# ML estimates for possibly hypothetical materials

Calculations on amorphous 36.1Al2O3·49HfO2·15TiO2 with ML-r²SCAN+rVV10 (remark: a learned potential made the glass) yield a Young's modulus of 151 GPa.
With ML-r²SCAN with hybrid band edges, we obtain for the Zn0.8Ge0.2O1.2/Ge interface (remark: a learned potential made the glass; this method failed a lab check) an electron barrier of 0.3 eV.
Calculations on P63/mmc Ti(0001) on I4/mmm Ba2PbO4(001) with ML-r²SCAN+rVV10 with HSE06 band edges (remark: this method failed a lab check) yield an electron barrier of -0.3 eV.
With ML-r2SCAN, we obtain for hexagonal KAs4O6I (space group P6/mmm) a mean lattice thermal conductivity with one isotope of each element at 300 K by the Boltzmann equation in r2SCAN of 4 W/(m K).
Calculations on Ta(110) on SrO(110) (rock salt structure) with ML-r²SCAN+rVV10 with HSE06 band edges yield an electron barrier of 0.5 eV.
With ML-HSE06 + spin-orbit coupling, we obtain for In0.4375Ga0.5625As0.8125P0.1875/In0.9375Ga0.0625As0.3125P0.6875 on InP(001) (remark: this method failed a lab check) an electron barrier from the first layer into the second of 0.0 eV.
Calculations on the (100) facet of orthorhombic Al5Au3Ca2 (space group Cmc21) with an ML model of the study of adsorption in HSE06+D4 (starting from r²SCAN+rVV10's structures) yield an adsorption energy of H by HSE06+D4 of -0.6 eV.
Calculations on the interface of ZnS0.1875Se0.25Te0.5625 with In0.875Al0.125As0.1875P0.8125, coherently strained to (001)-oriented InP with ML-HSE06 + spin-orbit coupling (remark: this method failed a lab check) yield a hole barrier from the first layer into the second of 0.1 eV.